In place of calculations or measurements, all entries below give a machine-learned model's estimate of what the named method would yield. Some random noise has been added.

Estimated r2SCAN predicts the dopant segregation energy (best interface site relative to the semiconductor interior, negative if the interface is preferred) for interstitial vanadium at the interface of NbCo2Ga on Si(001) (remark: an idealized interface) to be -1.86 eV.
Checked the estimated r2SCAN segregation energy for one Cr atom in an interstitial position located at the Si(001)/Ni3Sn4 (relaxed from COD 2106093) boundary (remark: an idealized interface) and got about -1.74 eV.
According to estimated r2SCAN, the segregation energy per atom (most stable interface position minus a position inside the semiconductor) for Sn on the Si sublattice where HfGe (FeB type) meets Si(001) (remark: an idealized interface) equals -0.5 eV.
The entry for a single O interstitial at the interface of Si(001) with an overlayer of CaO (remark: an idealized interface; a learned potential made the glass) records the estimated r2SCAN segregation energy (minimum dopant energy over interface sites minus its energy within the semiconductor) as -0.64 eV.
At the estimated HSE06 level, the total binding energy (neutral cluster relative to all its separate neutral parts, positive if bound) for a vacancy with two P and two Mg on neighbouring lattice sites in Ge is 5.2 eV.
